Calculated results with some random noise added

Crystal & Symmetry & Case & Method & Remark & Pair binding energy for a Fermi level at the valence band's top [eV] \\
\hline
4H-SiC & P63mc & Cl on the C sublattice directly beside one C atom in place of a host Si atom & approximate HSE06 & C_Si–Cl_C can rearrange into a lower defect & 1.67 \\